C1 Ca3 Hf2 N3 Rh9 in I-4, No. 82
functional: ML-DFT-r2SCAN
predicted band gap E_g: 0.00 eV

Bi2 Y1 (021) surface in Cmcm, No. 63
functional: ML-r²SCAN+rVV10
surface energy per unit area: 0.77 J/m2

non-crystalline ZrOxNy (O:N = 58:42)
functional: ML-r²SCAN+rVV10
remark: a learned potential made the glass
E: 151 GPa

LiC(112) [Immm] grown on beryllium selenide (111)A [F-43m]
functional: ML-r²SCAN+rVV10 with HSE06 band edges
valence band step from BeSe to LiC: -2.33 eV

Ag3Ta7O19 in P63/m
functional: ML-DFT-r2SCAN
shear modulus: 56 GPa

rhodium silicide/3C-SiC(110) stack
functional: ML-r²SCAN with HSE06 band edges
remark: this method failed a lab check
E_c − E_F at the interface: 0.62 eV

P63/mmc TlInS2(0001) on Fm-3m KF(100)
functional: ML-r²SCAN+rVV10 with HSE06 band edges
valence band step from KF to TlInS2: 3.93 eV

As3 In1 Y3 (010) surface in Cmcm, No. 63
functional: ML-DFT-r2SCAN
vacuum work function: 4.05 eV